| compound | space group | method | remark | top zone-centre optical mode [1/cm] |
|---|---|---|---|---|
| Cu6GeMoS8 | P63mc | ML-r²SCAN | without LO-TO splitting | 448 |
| BaSrGe3O8 | C2/m | ML-r²SCAN | without LO-TO splitting | 879 |
| Sn$_{5}$Ga$_{3}$Te$_{2}$N$_{3}$O$_{11}$ | P$\bar{1}$, #2 | ML-r2SCAN+rVV10 | without LO-TO splitting | 959 |
| W$_{4}$Ta$_{2}$Y$_{4}$TlRbO$_{24}$ | P$\bar{1}$, #2 | ML-PBE0 | without LO-TO splitting | 988 |
| Ta4CrSi3 | I4/mcm | ML-r²SCAN | without LO-TO splitting | 468 |
| intermetallic SrCu$_{2}$ | P6/mmm, #191 | ML-r²SCAN | without LO-TO splitting | 192 |
| In$_{2}$ZnGeO$_{6}$ | R3, #146 | ML-r²SCAN | without LO-TO splitting | 664 |
| HgPbCl$_{2}$P$_{4}$ | I$\bar{4}$, #82 | ML-r2SCAN+rVV10 | without LO-TO splitting | 478 |
| V$_{4}$K$_{7}$CsSb$_{4}$Se$_{8}$S$_{12}$ | P2$_{1}$/c, #14 | ML-r2SCAN+rVV10 | without LO-TO splitting | 477 |
| magnesium beryllium oxide MgBeO$_{2}$ | Pna2$_{1}$, #33 | ML-HSE | without LO-TO splitting | 836 |
| Pb$_{2}$Zn$_{2}$MnSrF$_{15}$ | Pna2$_{1}$, #33 | ML-r2SCAN+U | without LO-TO splitting | 578 |
| manganese dioxide | Pa$\bar{3}$, #205 | ML-r²SCAN | without LO-TO splitting | 713 |